Properties predicted by machine learning for materials that may not exist (not calculations).

Formula & Space group & Case & Theory & Remark & Result \\
\hline
Se2 Ta2 Te4 W1 & #160 & - & ML-HSE06 & - & estimated energy gap 0.00 eV \\
Li7Zn5In9S22 & P3m1 & - & ML-r2SCAN & without LO-TO splitting & highest Γ-point phonon frequency 454 cm⁻¹ \\
Ag1 La2 S5 Y1 & #36 & - & ML-HSE06 & - & estimated energy gap 1.41 eV \\
Ga1 In1 Se3 & #36 & gallium vacancy, in the growth limit that most favours this defect & ML-r²SCAN+rVV10 with HSE06 band edges & further charges may be stable & formation energy with the Fermi level at midgap 1.59 eV \\